Estimates for ideal, clean interfaces

| formula | theory | remark | work of separation [J/m²] |
|---|---|---|---|
| Mo2C(010) [Pbcn]/PbSb2O6(10-11) [P-31m] interface | estimated r2SCAN+rVV10 | this method failed a lab check: work of separation | 3 |
| ZrTe2(0001) [P-3m1]/LaPd3(100) [Pm-3m] interface | estimated r2SCAN+rVV10 | - | 1.3 |
| Fm-3m Ni(110) on P21/c MoO2(10-1) | estimated r2SCAN+rVV10 | - | 1.9 |
| RhSi(110) [P213]/GaAs(110) [F-43m] interface | estimated r2SCAN+rVV10 | this method failed a lab check: work of separation | 1.3 |
| V3B2(100) [P4/mbm]/LiZnP(110) [F-43m] interface | estimated r2SCAN+rVV10 | this method failed a lab check: work of separation | 2.7 |
| P42/mnm IrO2(110) on I4/mcm CoSn2(110) | estimated r2SCAN+rVV10 | - | 2.3 |
| Ta2C(0001) [P-3m1]/La2O2Te(101) [I4/mmm] interface | estimated r2SCAN+rVV10 | this method failed a lab check: work of separation | 0.8 |
| Fe(110) [Im-3m]/Mg2SiO4(100) [Pnma] interface | estimated r2SCAN+rVV10 | this method failed a lab check: work of separation | 0.9 |
| Li(110) on Li2O(110) (antifluorite structure) | estimated r2SCAN+rVV10 | this method failed a lab check: a work of adhesion's change between two substrates | 0.9 |
| Ac(100) [Fm-3m]/Ni3Se2(11-20) [R32] interface | estimated r2SCAN+rVV10 | - | 3 |
| TaIr3(110) [Pm-3m]/NbGa3(001) [I4/mmm] interface | estimated r2SCAN+rVV10 | - | 4.7 |
| Ba(110) on Pt-ended PtCoO2(0001) (delafossite structure) | estimated r2SCAN+rVV10 | this method has passed no lab check, and failed one on pairs that react | 3.5 |
| Ti(0001)/α-silicon nitride-structured Si3N4(10−10) | estimated r2SCAN+rVV10 | this method failed its lab check | 3.9 |
| Rh(111) [Fm-3m]/NaHoS2(10-14) [R-3m] interface | estimated r2SCAN+rVV10 | this method failed a lab check: work of separation | 1.6 |
| LiPd(10-11) [P-6m2]/Mg(0001) [P63/mmc] interface | estimated r2SCAN+rVV10 | - | 2.1 |
| HoHg(100) [Pm-3m]/ZnGa2Se4(001) [I-4] interface | estimated r2SCAN+rVV10 | this method failed a lab check: work of separation | 3 |
| R32 Ni3Se2(10-11) on Fm-3m TaN(100) | estimated r2SCAN+rVV10 | - | 1.5 |
| YbIn(100) [Pm-3m]/Ga2AsP(100) [P-4m2] [zincblende (110)] interface | estimated r2SCAN+rVV10 | this method failed a lab check: work of separation | 1.8 |
| YGe3(010) [Cmcm]/Ni3Si(100) [Pm-3m] interface | estimated r2SCAN+rVV10 | - | 4.4 |
| Im-3m Mo(110) on C2/c BiO2(111) | estimated r2SCAN+rVV10 | this method failed a lab check: work of separation | 5.7 |
| Ti(0001)/N-terminated Ta2N(−12−11) | estimated r2SCAN+rVV10 | this method has passed no lab check, and failed one on pairs that react | 4.7 |
| Rh(100) [Fm-3m]/Ba3SiO5(001) [I4/mcm] interface | estimated r2SCAN+rVV10 | this method failed a lab check: work of separation | 1.3 |
| GaO2H(100) [Pnma]/SiC(100) [F-43m] interface | estimated r2SCAN+rVV10 | - | 4.7 |
| PdTe(10-10) [P63/mmc]/Co3O4(100) [Fd-3m] interface | estimated r2SCAN+rVV10 | this method failed a lab check: work of separation | 1.7 |